Estimates for ideal, clean interfaces

1. interface between Zr(0001) and YB2(10−11) (aluminium diboride type): ML-estimated r2SCAN+rVV10 (remark: this method has passed no lab check, and failed one on pairs that react) ideal work of separation (W_sep) 3.16 J m-2
2. P42/mnm TaO2(101) deposited on Cmcm Fe3Al2Si4(010): ML-estimated r2SCAN+rVV10 separation work 2.32 J m-2
3. P4/mmm TiAl(101) deposited on I4/mcm KInTe2(100): ML-estimated r2SCAN+rVV10 (remark: this method failed a lab check: work of separation) separation work 1.07 J m-2
4. Fm-3m LuN(100) deposited on Fm-3m CaF2(111): ML-estimated r2SCAN+rVV10 separation work 0.92 J m-2
5. Pm-3n Nb3Sn(110) on P42/nmc HfO2(100): ML-estimated r2SCAN+rVV10 (remark: this method failed a lab check: work of separation) separation work 2.45 J m-2
6. interface between Zr(0001) and MoB2(10−14) (rhombohedral MoB2 type): ML-estimated r2SCAN+rVV10 (remark: this method has passed no lab check, and failed one on pairs that react) ideal work of separation (W_sep) 4.7 J m-2
7. P63/m Ti3Se4(10-10) deposited on Pm-3m BaSnO3(110): ML-estimated r2SCAN+rVV10 (remark: this method failed a lab check: work of separation) separation work 1.98 J m-2
8. Fd-3m HfMo2(111) deposited on P63/mmc Pm(0001): ML-estimated r2SCAN+rVV10 separation work 3.39 J m-2
9. Pbcn FeAl3Si2(100) deposited on F-43m YNiSb(110): ML-estimated r2SCAN+rVV10 (remark: this method failed a lab check: work of separation) separation work 2.2 J m-2
10. Fm-3m PbSe(100) deposited on P42/mnm NiF2(100): ML-estimated r2SCAN+rVV10 separation work 0.42 J m-2
11. Fm-3m ZrN(100) on I41md NbAs(001): ML-estimated r2SCAN+rVV10 separation work 2.7 J m-2
12. Ccce AuSn4(010) on Fd-3m YPt2(111): ML-estimated r2SCAN+rVV10 separation work 2.22 J m-2
13. P63/mmc Re(10-10) deposited on Cmc21 Cs2S3(110): ML-estimated r2SCAN+rVV10 (remark: this method failed a lab check: work of separation) separation work 1.22 J m-2
14. Pm-3n Mo3Si(110) deposited on Fm-3m YSe(100): ML-estimated r2SCAN+rVV10 separation work 2.64 J m-2
15. Fm-3m TbAs(100) deposited on Pbca ZnAs(010): ML-estimated r2SCAN+rVV10 (remark: this method failed a lab check: work of separation) separation work 0.87 J m-2
16. Pm-3m Pd3Sn(100) deposited on Pm-3m TmAu(100): ML-estimated r2SCAN+rVV10 separation work 3.97 J m-2